Estimates for ideal, clean interfaces

Q: What does ML-predicted r2SCAN+rVV10 give for antiperovskite K3OI (100) with a pyrite CoS2 (100) overlayer (remark: this method failed a lab check: work of separation)?
A: The ideal work of separation (W_sep) is 0.81 J m⁻².

Q: What does ML-predicted r2SCAN+rVV10 give for rock-salt TbAs (100) with a hexagonal NbSe2 (0001) overlayer?
A: The ideal work of separation (W_sep) is 0.8 J m⁻².

Task: estimate the ML-predicted r2SCAN+rVV10 result for C2/m TaAs2(20-1) on I-4 Ni3P(110).
Answer: ideal work of separation (W_sep) 2.07 J m⁻²

Q: What does ML-predicted r2SCAN+rVV10 give for P21/c Ba2TiO4(001) on F-43m ScPdSb(110)?
A: The ideal work of separation (W_sep) is 1.09 J m⁻².

Task: estimate the ML-predicted r2SCAN+rVV10 result for Pm-3m LuPd(100) on Im-3m K(110).
Answer: ideal work of separation (W_sep) 0.99 J m⁻²

Task: estimate the ML-predicted r2SCAN+rVV10 result for orthorhombic PtSi (101) with a monoclinic TiO (001) overlayer.
Answer: ideal work of separation (W_sep) 2.46 J m⁻²

Task: estimate the ML-predicted r2SCAN+rVV10 result for Ibam SiSe2(010) on R-3m CuAlO2(01-12).
Answer: ideal work of separation (W_sep) 0.41 J m⁻²

Q: What does ML-predicted r2SCAN+rVV10 give for hexagonal BaAgSb (10-10) with a fcc Au (111) overlayer (remark: this method failed a lab check: work of separation)?
A: The ideal work of separation (W_sep) is 1.31 J m⁻².

Q: What does ML-predicted r2SCAN+rVV10 give for a Ce (001)/Ca-terminated CaZrO3 (010) (orthorhombic perovskite structure) stack (remark: this method failed a lab check: a work of adhesion's change between two substrates)?
A: The separation work is 1.36 J m⁻².

Q: What does ML-predicted r2SCAN+rVV10 give for Fm-3m ScAs(100) on Fd-3m MgIn2S4(100) (remark: this method failed a lab check: work of separation)?
A: The ideal work of separation (W_sep) is 0.6 J m⁻².

Task: estimate the ML-predicted r2SCAN+rVV10 result for trigonal PtS2 (0001) with a MoSi2-type TaNi2 (001) overlayer (remark: this method failed a lab check: work of separation).
Answer: ideal work of separation (W_sep) 2.11 J m⁻²

Q: What does ML-predicted r2SCAN+rVV10 give for CuZn(110) on V-ended V3Si(111) (A15 structure) (remark: this method has passed no lab check, and failed one on pairs that react)?
A: The separation work is 3.61 J m⁻².

Q: What does ML-predicted r2SCAN+rVV10 give for tetragonal CuGaS2 (110) with a hexagonal MgB2 (10-10) overlayer (remark: this method failed a lab check: work of separation)?
A: The ideal work of separation (W_sep) is 1.91 J m⁻².

Q: What does ML-predicted r2SCAN+rVV10 give for a Cr (110)/Mo2C (101) (ζ-Fe2N structure) stack (remark: this method has passed no lab check, and failed one on pairs that react)?
A: The separation work is 4.04 J m⁻².

Task: estimate the ML-predicted r2SCAN+rVV10 result for Pnnm CuSe2(010) on Im-3m Ta(100).
Answer: ideal work of separation (W_sep) 4.12 J m⁻²

Task: estimate the ML-predicted r2SCAN+rVV10 result for cubic RuAl (111) with a cubic Fe (110) overlayer.
Answer: ideal work of separation (W_sep) 4.24 J m⁻²

Task: estimate the ML-predicted r2SCAN+rVV10 result for tetragonal CoSn2 (100) with an α-Ti3SiC2 (0001) overlayer.
Answer: ideal work of separation (W_sep) 3.08 J m⁻²

Q: What does ML-predicted r2SCAN+rVV10 give for rhombohedral MoS2 (0001) with a cubic SrHg (111) overlayer (remark: this method failed a lab check: work of separation)?
A: The ideal work of separation (W_sep) is 1.09 J m⁻².

Task: estimate the ML-predicted r2SCAN+rVV10 result for P63/mmc Be(0001) on Ccce AuSn4(001).
Answer: ideal work of separation (W_sep) 1.36 J m⁻²

Q: What does ML-predicted r2SCAN+rVV10 give for orthorhombic PtO2 (100) with an orthorhombic Sb2S3 (101) overlayer?
A: The ideal work of separation (W_sep) is 1.22 J m⁻².

Q: What does ML-predicted r2SCAN+rVV10 give for fcc Ni (100) with a tetragonal TaO2 (100) overlayer?
A: The ideal work of separation (W_sep) is 2.21 J m⁻².

Q: What does ML-predicted r2SCAN+rVV10 give for tetragonal Co2B (211) with a hexagonal Co (0001) overlayer?
A: The ideal work of separation (W_sep) is 4.65 J m⁻².

Q: What does ML-predicted r2SCAN+rVV10 give for orthorhombic In4Te3 (010) with a cubic SrS (100) overlayer?
A: The ideal work of separation (W_sep) is 0.28 J m⁻².

Task: estimate the ML-predicted r2SCAN+rVV10 result for tetragonal Cr5B3 (112) with a tetragonal CuAl2 (101) overlayer.
Answer: ideal work of separation (W_sep) 3.93 J m⁻²